Estimated by a model fitted to DFT

Q: What does surrogate HSE06 hybrid DFT give for Cd on Sn's site next to F on O's site in α-SnO (P4/nmm) (remark: shallow levels aren't counted)?
A: The E(+/-) - E_VBM is 0.17 eV.

Q: What does ML-HSE06 hybrid DFT give for the Hf-Li pair (HfAl–LiAl) in alpha-Al2O3 (remark: shallow levels aren't counted)?
A: The E(-/2-) - E_VBM is 7.73 eV.

Task: estimate the ML-predicted HSE06 hybrid DFT result for the In-Ti pair (InAl–TiAl) in wurtzite AlN (P6_3mc, #186) (remark: shallow levels aren't counted).
Answer: E(0/-) - E_VBM 4.9 eV

Task: estimate the ML-estimated HSE06 hybrid DFT result for As on O's site next to Mg on In's site in bixbyite In2O3 (Ia-3) (remark: shallow levels aren't counted).
Answer: E(0/-) - E_VBM 2.57 eV